Surrogate-model predictions

estimated r2SCAN gives vacancy-assisted Co on Si sites (with V_Si), q = 0 in SiC (4H) a hopping barrier for long-range diffusion of 4.06 eV.

ML-predicted r2SCAN predicts that Te_O + V_O complex with charge 0 in ZrO2 (monoclinic) has a rate-limiting migration barrier of 3.04 eV.

surrogate r2SCAN predicts that the interstitial Si atom carrying total charge +2 in β-Ga2O3 has a migration barrier of 1.07 eV.

ML-estimated HSE06 predicts that interstitial palladium diffusion in GaAs (F-43m) (zinc-blende, charge 0) has an activation energy for migration of 0.32 eV.

ML-estimated r2SCAN predicts that P migration by the interstitial mechanism in AlAs (F-43m) (zinc-blende, charge +1) has a hopping barrier for long-range diffusion of 0.81 eV.

ML-r2SCAN gives the La_Zn-V_Zn pair in charge state -1 in zinc-blende ZnSe a long-range migration barrier of 1.84 eV.

estimated HSE06 gives diffusing Si interstitials in charge state -2 in HfO2 (monoclinic) a kinetic barrier to long-range diffusion of 1.99 eV.

ML-estimated r2SCAN gives Sn(i) [0] in TiO2 (P42/mnm) (rutile) a rate-limiting migration barrier of 1.15 eV.

estimated HSE06 predicts that S interstitial with charge 0 in LiTaO3 (rhombohedral) has a hopping barrier for long-range diffusion of 0.82 eV.

estimated r2SCAN predicts that Br migration by the vacancy mechanism in ZnTe (F-43m) (zinc-blende, on Te's site, paired with a vacancy of Te, charge +1) has a migration enthalpy of 1.93 eV.

ML-estimated r2SCAN predicts that Al substituting N and migrating via a N vacancy in rock-salt ZrN has a migration barrier of 4.07 eV.

ML-estimated r2SCAN predicts that interstitial Zn with charge 0 in Si3N4 (P63/m) (β-phase) has a migration energy of 0.13 eV.